Formula	Symmetry	Method	Intrinsic resistivity at 300 K [μΩ·cm]
YCoPO	P4/nmm	ML-PBEsol	28